Estimated by a model fitted to DFT

NbP(001) on a triclinic HfZrO4(101) [baddeleyite (-101)] substrate by surrogate r²SCAN+rVV10 (remark: this method failed a lab check: work of separation) => interfacial work of separation 2.4 J m⁻²